Estimated by a model fitted to DFT

With estimated r²SCAN+rVV10, we obtain for R-3m RbTmS2(10-14) on C2/c VS4(11-1) an ideal work of separation of 0.38 J m-2.
With estimated r²SCAN+rVV10, we obtain for I4/mmm NbPd3(112) on Pnma YAlO3(001) (remark: this method failed a lab check: work of separation) an ideal work of separation of 2.13 J m-2.
Calculations on Ag(001)/ε-TaN-structured TaN(11−20) with estimated r²SCAN+rVV10 (remark: this method has passed no lab check, and failed one on pairs that react) yield an ideal work of separation of 1.3 J m-2.
Calculations on hexagonal Re(10-10)/cubic ZrN(100) with estimated r²SCAN+rVV10 yield an ideal work of separation of 3.15 J m-2.
Calculations on cubic Ca(111)/β-DyH2(110) with estimated r²SCAN+rVV10 yield an ideal work of separation of 1.02 J m-2.
With estimated r²SCAN+rVV10, we obtain for orthorhombic Ru2Si(100)/body-centered cubic Li(110) an ideal work of separation of 2.71 J m-2.
With estimated r²SCAN+rVV10, we obtain for B2 TlCl(100)/tetragonal Sr3Ti2O7(001) an ideal work of separation of 0.43 J m-2.
Calculations on cubic CdSe(100)/orthorhombic SiS2(010) with estimated r²SCAN+rVV10 yield an ideal work of separation of 0.18 J m-2.